# A fitted model's guesses for possibly hypothetical materials (not first-principles results)

AlS8Ti4 (space group C222) was studied in ML-r2SCAN meta-GGA, where its modulus of elasticity in shear equals 44.0 GPa.
amorphous Al0.14Te0.37Se0.49 was studied in ML-r²SCAN+rVV10 (remark: a learned potential made the glass), where its dens. equals 4.80 g/cm³.
Within ML-r2SCAN meta-GGA, the (011) surface plane of Lu3O24Y13 (space group P1) is found to have a surface energy of 1.25 J/m^2.
Within ML-r2SCAN meta-GGA, CoO3Pr (space group Cmcm) is found to have a formation energy of -2.40 eV atom⁻¹.